Surrogate-model predictions

α-aluminium oxide, nitrogen interstitial adjacent to the fluorine interstitial by ML-estimated HSE06 -> binding energy (positive if they attract) (F_i(-1) + N_i(0) → F_i–N_i(-1)) 0.47 eV
hafnium dioxide [No. 29], tantalum dopant on a hafnium site adjacent to a silver dopant on a hafnium site by surrogate HSE06 -> binding energy (positive if they attract) (Ag_Hf(0) + Ta_Hf(+1) → Ag_Hf–Ta_Hf(+1)) 0.27 eV